Neural-network predictions for materials that may not exist (not calculations):

With ML-DFT (r2SCAN), we obtain for amorphous Si30.5La8.1O38.1N23.3 (remark: a learned potential made the glass) a formation energy per atom of -2.32 eV/atom.
Calculations on amorphous gallium-silicon-antimony-sulfur (7 at.% Ga, 36 at.% Si, 17 at.% Sb and 40 at.% S) with ML-r2SCAN+D3 (remark: a learned potential made the glass) yield a formation energy per atom of -0.29 eV/atom.
Calculations on amorphous La24.1Al18.1O46.8N11 with ML-DFT (r2SCAN) (remark: a learned potential made the glass) yield a formation energy per atom of -2.94 eV/atom.
With ML-DFT (r2SCAN), we obtain for amorphous Y52Ti24Ta14Pb10 oxide (remark: a learned potential made the glass) a formation energy per atom of -3.17 eV/atom.
Calculations on amorphous Sb48Ga7S33Se12 with ML-r2SCAN+D3 (remark: a learned potential made the glass) yield a formation energy per atom of -0.19 eV/atom.
Calculations on amorphous Si24.1Ta10.8O44.9N20.2 with ML-DFT (r2SCAN) (remark: a learned potential made the glass) yield a formation energy per atom of -2.23 eV/atom.
With ML-r2SCAN+D3, we obtain for amorphous manganese-selenium (35 at.% Mn and 65 at.% Se) (remark: a learned potential made the glass) a formation energy per atom of -0.58 eV/atom.
With ML-r2SCAN+D3, we obtain for amorphous antimony-tellurium-selenium (15 at.% Sb, 57 at.% Te and 28 at.% Se) (remark: a learned potential made the glass) a formation energy per atom of 0.03 eV/atom.